Estimates, from a fitted model

# ML-estimated band gap [eV]; ML-estimated shear modulus μ [GPa]; ML-estimated thermal conductivity [W/(m K)]; ML-estimated low-frequency dielectric constant
S0.95Se0.05 (space group R-3) | 2.48 6.2 1.46 6.2
BeSnAs2 | 1.20 43.4 11.1 12.9
SbS7BrF6 | 2.56 5.9 0.85 6.7
Eu2Pb2O7 | 2.48 68 2.38 21.0
NaIn2AgSe4 | 1.52 11.8 0.97 10.2
N2S0.2O0.8 (space group Pa-3) | 5.26 3.98 2.45 3.29
HfCl0.4I0.6N | 2.53 30.5 4.67 14.1
CaCu2N2 | 1.24 58 10.7 15.6
Sn0.83Al0.17O2 | 4.13 102 22.9 12.5
Al0.77In0.23As0.3Sb0.7 | 1.43 30.6 5.7 12.7
Ca3As2 | 1.56 24.8 2.84 14.5
ZnGd2O4 (space group Pnma) | 4.67 53 3.66 14.0
Rb6ZnS4 | 3.00 9.3 0.93 7.5
Rb3ErV2O8 | 3.61 25.6 1.87 10.7
Li7Co2O6 | 1.92 40.1 4.74 9.2
Li5YW4O16 | 4.20 40.9 2.06 13.0
Na0.55K0.45Ag2AsO4 | 2.54 16.2 1.03 9.1
La4S3O4 | 2.79 38.7 3.25 17.5
BaO6 | 1.82 10.2 1.08 8.6
YZn2.99Al0.01As3 | 0.61 39.6 2.77 20.7
Cu3NaSn1.8Ti0.2O6 | 2.32 40.1 2.80 9.4
Cs2Na0.9AlAg0.1F6 | 6.90 19.8 0.99 6.5
Ba3Y2As4S16 | 2.52 15.9 0.99 11.3
K2La2Te11 | 0.63 13.8 6.3 19.9
RbAgCl2 | 4.09 8.0 0.57 8.1
Li0.52Na0.48AsSe2 | 1.52 12.6 0.91 19.4
CaZnSe2 | 2.83 25.3 1.70 12.9
RbSm9(Ba2Se9)2 | 2.03 25.6 0.98 15.8
NaEuPSe4 | 2.01 12.0 1.03 10.5
Bi2Cr3O12 | 1.96 21.6 1.73 18.2
NaInSe0.23S1.77 | 2.83 24.6 1.25 15.0
BaGeC2I4O14 | 3.96 17.6 1.23 8.1